Machine-learning estimates, not calculations

{"formula": "polar orthorhombic HfO2", "case": "Ta on the Hf site next to interstitial Cr", "xc": "ML-estimated HSE06", "fixed-charge binding energy for Ta_Hf(-3) + Cr_i(-1) → Ta_Hf–Cr_i(-4) [eV]": 0.86}